Estimated by a model fitted to DFT

* monoclinic HfO2, aluminum at a hafnium site next to an extra, interstitial potassium atom: ML-estimated HSE06 energy released by the reaction Al_Hf(0) + K_i(+1) → Al_Hf–K_i(+1) 0.84 eV